Estimates for ideal, clean interfaces

Task: estimate the estimated r2SCAN+rVV10 result for a TbHg(110)/Ta5Si3(101) stack.
Answer: ideal work of separation 2.86 J/m2